Estimates from a network trained on simulations for materials that may not exist (not first-principles results)

Formula	Space group	Theory	Conduction spin splitting coefficient α [eV Å]
P4H6N10	P21/c, No. 14	ML-r2SCAN + spin-orbit coupling	0.0000
ordered Ba0.5Ca0.5Al2O4	Imm2, No. 44	ML-r2SCAN + spin-orbit coupling	0.0579
Si2P3H	Cc	ML-r2SCAN + spin-orbit coupling	0.0614
Li2InCuB2S5	P21/c	ML-r2SCAN + spin-orbit coupling	0.0000
TlTbCaBr6	P-31c, No. 163	ML-r2SCAN + spin-orbit coupling	0.0000
germanium antimonide	Pbca, No. 61	ML-r2SCAN + spin-orbit coupling	0.0000
ordered Ba0.5Sr0.25Ca0.25Se	P2/m, No. 10	ML-r2SCAN + spin-orbit coupling	0.0000
SbI5Cl6	P-1	ML-r2SCAN + spin-orbit coupling	0.0000
ZnInGaTeSe3	P1, No. 1	ML-r2SCAN + spin-orbit coupling	0.2272
GeC6N2H18Cl2	C2/m, No. 12	ML-r2SCAN + spin-orbit coupling	0.0000
Cs8OCl3F3	R-3m, No. 166	ML-r2SCAN + spin-orbit coupling	0.0000
Rb3Sr2ThO6	C2/m, No. 12	ML-r2SCAN + spin-orbit coupling	0.0000
CsBrF2	I41/amd, No. 141	ML-r2SCAN + spin-orbit coupling	0.0000
FeH24C21S2N5	P1, No. 1	ML-r2SCAN + spin-orbit coupling	0.0668
Cs3LaTb2S6	C2/m, No. 12	ML-r2SCAN + spin-orbit coupling	0.0000
calcium pyrotantalate	C2/c, No. 15	ML-r2SCAN + spin-orbit coupling	0.0000
K3Te2HPb3Br4	I-4c2, No. 120	ML-r2SCAN + spin-orbit coupling	0.8855
C8H22Cl4S2Pb	P21/c, No. 14	ML-r2SCAN + spin-orbit coupling	0.0000
Li3InF6	P3m1, No. 156	ML-r2SCAN + spin-orbit coupling	0.0595
C8H20Cl3NPu	P-1, No. 2	ML-r2SCAN + spin-orbit coupling	0.0000
Ba2MgCaSe4	P2/m, No. 10	ML-r2SCAN + spin-orbit coupling	0.0000
Cs3HgBr5	Pnma, No. 62	ML-r2SCAN + spin-orbit coupling	0.0000
CaYF5	P4/mmm, No. 123	ML-r2SCAN + spin-orbit coupling	0.0000
Fr3K3La2VS9	Cc	ML-r2SCAN + spin-orbit coupling	0.0634